Estimated by a model fitted to DFT

surrogate HSE06 predicts that the Ta_Ga-Ni_i pair in beta-Ga2O3 (C2/m) (remark: shallow levels aren't counted) has a E(+1/0) − E_VBM of 3.71 eV. surrogate HSE06 predicts that the Al_Si-Cl_C complex in 4H-SiC (remark: shallow levels aren't counted) has a transition level above valence band (0/-1) of 2.94 eV. estimated HSE06 predicts that substitutional In on the Zr site adjacent to P on the Zr sublattice in HfZrO4 (Pc) (an ordered alloy) (remark: shallow levels aren't counted) has a transition level above valence band (+1/0) of 0.77 eV. ML-HSE06 gives C occupying one As site next to F at an interstitial site in cubic GaAs (remark: shallow levels aren't counted) a transition level for 0/-2 relative to the VBM of 0.76 eV.